Q: What does ML-r2SCAN+rVV10 give for FrCs3Gd4Se8 in Cmme?
A: The E_coh is 4.61 eV/atom.

Q: What does ML-r2SCAN+rVV10 give for N1 P1 in #225?
A: The E_coh is 3.98 eV/atom.